Machine-learning estimates, not calculations

Formula; Theory; Remark; Work of separation [J m⁻²]
cubic LiCl (100) covered by rhombohedral RbNdO2 (0001); ML-r2SCAN+rVV10; -; 0.2
orthorhombic CoAsS (010) covered by cubic LaAlO3 (110); ML-r2SCAN+rVV10; -; 0.9
P-3m1 Zr5Te6(10-10) on P6/mmm YSi2(11-20); ML-r2SCAN+rVV10; -; 1.1
cubic MgTe2 (100) covered by cubic TaN (100); ML-r2SCAN+rVV10; this method failed a lab check: work of separation; 1
orthorhombic SrSn (010) covered by monoclinic NbAs2 (20-1); ML-r2SCAN+rVV10; -; 1.4
TiAl (101)/thortveitite-structured Y2Si2O7 (111); ML-r2SCAN+rVV10; this method failed a lab check: a work of adhesion's change between two substrates; 1.3
Pd (111)/fluorite-structured SrF2 (110); ML-r2SCAN+rVV10; this method failed a lab check: a work of adhesion's change between two substrates; 0.6
orthorhombic TaB (001) covered by cubic HoRh (100); ML-r2SCAN+rVV10; -; 4.7
hexagonal Ti (10-11) covered by cubic Al (110); ML-r2SCAN+rVV10; -; 3.7
tetragonal In (110) covered by orthorhombic Ni2Si (100); ML-r2SCAN+rVV10; -; 2.5
orthorhombic Ca2Sn (100) covered by cubic ScNi2 (100); ML-r2SCAN+rVV10; this method failed a lab check: work of separation; 2
trigonal IrGe4 (10-11) covered by rhombohedral As (0001); ML-r2SCAN+rVV10; -; 0.6
hexagonal BN (0001) covered by tetragonal Ba2ZnN2 (101); ML-r2SCAN+rVV10; -; 0.3
orthorhombic BaAu2P4 (001) covered by orthorhombic Pd3S (001); ML-r2SCAN+rVV10; this method failed a lab check: work of separation; 2.2
P63/mmc Ti(10-10) on Im-3m Ta(100); ML-r2SCAN+rVV10; -; 4.4
Re(0001) on NiSi(210) (MnP structure); ML-r2SCAN+rVV10; this method has passed no lab check, and failed one on pairs that react; 3.9
orthorhombic GeS (100) covered by TiO2 (100) [P42/mnm]; ML-r2SCAN+rVV10; -; 0.4
hexagonal MgTe (10-10) covered by cubic Ag (100); ML-r2SCAN+rVV10; this method failed a lab check: work of separation; 0.9
tetragonal V5Si3 (110) covered by hexagonal Re (0001); ML-r2SCAN+rVV10; -; 5.4
cubic LaSn3 (100) covered by tetragonal YB4 (001); ML-r2SCAN+rVV10; -; 3.2
tetragonal Ta2B (001) covered by tetragonal YSi2 (001); ML-r2SCAN+rVV10; -; 4.7
I4/mcm W2B(001) on Fd-3m ZrW2(100); ML-r2SCAN+rVV10; -; 6.4
Pm-3m ZrRh3(110) on I4mm BaSrTi2O6(100) [perovskite (110)]; ML-r2SCAN+rVV10; this method failed a lab check: work of separation; 2
cubic MgO (100) covered by tetragonal ZrH2 (101); ML-r2SCAN+rVV10; this method failed a lab check: work of separation; 1
trigonal MgI2 (0001) covered by cubic K3AuO (110); ML-r2SCAN+rVV10; -; 0.2
orthorhombic Fe3Al2Si4 (010) covered by tetragonal NbIr (110); ML-r2SCAN+rVV10; -; 4.2
tetragonal NbTe4 (100) covered by cubic MgAg (110); ML-r2SCAN+rVV10; -; 1
I4/mcm Zr2Si(101) on Pnnm CaBr2(010); ML-r2SCAN+rVV10; this method failed a lab check: work of separation; 0.9
I-42d CuGaSe2(101) on Cmc21 BaMgF4(010); ML-r2SCAN+rVV10; -; 0.3
orthorhombic BaCu2Se2 (001) covered by tetragonal ZrAl3 (001); ML-r2SCAN+rVV10; this method failed a lab check: work of separation; 2.1
orthorhombic FeSe2 (010) covered by rhombohedral GaF3 (01-12); ML-r2SCAN+rVV10; -; 0.7
Rh (111)/N-ended ε-Fe2N-structured Ta2N (0001); ML-r2SCAN+rVV10; this method has passed no lab check, and failed one on pairs that react; 2.9